Learned estimates of DFT results for real and hypothetical materials (not simulated directly)

| compound | space group | system | method | remark | result |
|---|---|---|---|---|---|
| IrAs₃O₉ | P1̄ | - | ML-HSE | - | optical dielectric constant 3.4 |
| Zn₂Nb₂Se₅ | P3 | neutral Se vacancy defect, Se-rich chemical potentials | ML-r²SCAN+rVV10 | - | ΔEf 3.2 eV |
| Ba4Y3F17 | P1 | - | ML-HSE | - | estimated bandgap energy 9.1 eV |
| monolayer MoSi2N4 on NbN(100) | - | - | ML-r²SCAN+rVV10 with HSE06 band edges | this method failed a lab check | n-type barrier height -0.2 eV |
| Rh₇Bi₄S₄ | P4/mbm | (1 0 1) facet | ML-r²SCAN+D4 | - | WF 4.5 eV |
| BiVO4 | I41/a | interstitial V, in the growth that favours it most | ML-r²SCAN with HSE06 band edges | further charges may be stable | defect formation energy at mid-gap 0.0 eV |
| amorphous S43Mg7Se50 | - | - | ML-r²SCAN+rVV10 | a learned potential made the glass | Young's modulus (Y) 13 GPa |
| KLuZnF6 | Imma | - | ML-PBE0 | - | E_f -3.4 eV/atom |
| FrYFeF₆ | Imma | - | ML-r²SCAN+U | - | hole effective mass 33 m0 |
| monolayer PdSe2 on 1T-TaS2 | - | - | ML-r²SCAN+rVV10 with HSE06 band edges | this method failed a lab check | n-type barrier height 1.4 eV |
| La0.5Bi0.5InO3/K0.5Na0.5Ta0.25Nb0.75O3 on LaScO3(001) | - | - | an ML model of a dielectric-dependent hybrid with spin–orbit coupling | this method failed a lab check | hole barrier from La₀.₅Bi₀.₅InO₃ into K₀.₅Na₀.₅Ta₀.₂₅Nb₀.₇₅O₃ 0.5 eV |
| interface between TiPt₈ and 6H-SiC(0001) | - | - | ML-r²SCAN | - | interface energy per unit area 0.0 J m⁻² |
| Pa₂Ti₂In | Cmmm | - | ML-r²SCAN | - | estimated bandgap energy 0.0 eV |
| BaAlO | C2/m | (1 1 2̄) facet | ML-r²SCAN | - | WF 2.4 eV |
| CaSiN₂ | Pna2₁ | native N interstitial | ML-HSE | further charges may be stable | (0/-) CTL above the VBM 1.9 eV |
| crystalline HfTiC₂ gate electrode on Al₂O₃, interfacial oxygen 4.5 nm⁻² | - | - | ML-r²SCAN | a learned potential made the glass; this method failed a lab check | eWF 3.6 eV |